Ti3SiC2 on GaP(110)
functional: ML-DFT (r2SCAN)
interface energy: -0.9 J/m²

GaN (000-1) contacted by ScRe2
functional: ML-DFT (r2SCAN)
interface energy: 0.1 J/m²

Si (111) contacted by ZrIr3
functional: ML-DFT (r2SCAN)
interface energy: -0.3 J/m²

VPd2 on ZnTe(001)
functional: ML-DFT (r2SCAN)
interface energy: 0.7 J/m²

GaP (100) contacted by Ru
functional: ML-DFT (r2SCAN)
interface energy: 1.1 J/m²

ZnSe (110) contacted by ErAu
functional: ML-DFT (r2SCAN)
interface energy: -0.9 J/m²

CdSe (10-10) contacted by NiGe
functional: ML-DFT (r2SCAN)
interface energy: 1.2 J/m²

AlGaAs2 (110) contacted by VP
functional: ML-DFT (r2SCAN)
interface energy: 1.5 J/m²

Zr2Rh on β-Ga2O3(001)
functional: ML-DFT (r2SCAN)
interface energy: -3.8 J/m²

β-Ga2O3 (010) contacted by YRh5
functional: ML-DFT (r2SCAN)
interface energy: 0.2 J/m²

ZrCu5 on GaN(10-10)
functional: ML-DFT (r2SCAN)
interface energy: 0.5 J/m²

InAlAs2 (110) contacted by Zr3Au
functional: ML-DFT (r2SCAN)
interface energy: -0.2 J/m²

O-terminated diamond (100) contacted by Hf5Sn3
functional: ML-DFT (r2SCAN)
interface energy: -4.8 J/m²

RhTe2 on BAs(001)
functional: ML-DFT (r2SCAN)
interface energy: 0.7 J/m²

AlP (001) contacted by PdCoO2
functional: ML-DFT (r2SCAN)
interface energy: -3.5 J/m²

AlN (0001) contacted by ScNi
functional: ML-DFT (r2SCAN)
interface energy: 1.5 J/m²

SiGe (110) contacted by YSb
functional: ML-DFT (r2SCAN)
interface energy: 0.9 J/m²

InAs (110) contacted by VSn2
functional: ML-DFT (r2SCAN)
interface energy: 0.7 J/m²

ScAs on Si(111), with segregated Ba
functional: ML-DFT (r2SCAN)
interface energy: 0.7 J/m²

La on ZnO(0001)
functional: ML-DFT (r2SCAN)
interface energy: -7.1 J/m²

YB2 on In2AsP(001)
functional: ML-DFT (r2SCAN)
interface energy: 0.1 J/m²

BP (001) contacted by Nb3Sn
functional: ML-DFT (r2SCAN)
interface energy: 1.0 J/m²

La2Sn5 on ZnS(001)
functional: ML-DFT (r2SCAN)
interface energy: -0.5 J/m²

CdSe (0001) contacted by BaSi6
functional: ML-DFT (r2SCAN)
interface energy: -1.4 J/m²

ZnS (110) contacted by Ti2Cu3
functional: ML-DFT (r2SCAN)
interface energy: -0.4 J/m²

Ge (110) contacted by OsO2
functional: ML-DFT (r2SCAN)
interface energy: -1.7 J/m²

CdSe (0001) contacted by YSn3
functional: ML-DFT (r2SCAN)
interface energy: -0.7 J/m²

Mg2La on Ga2AsP(110)
functional: ML-DFT (r2SCAN)
interface energy: -1.2 J/m²

PdSn on InAlAs2(001)
functional: ML-DFT (r2SCAN)
interface energy: 0.8 J/m²

GaAs (100) contacted by TiGa3
functional: ML-DFT (r2SCAN)
interface energy: 1.0 J/m²

In2AsP (001) contacted by TiCu
functional: ML-DFT (r2SCAN)
interface energy: -0.5 J/m²

TiNiGa on GaN(000-1)
functional: ML-DFT (r2SCAN)
interface energy: 0.7 J/m²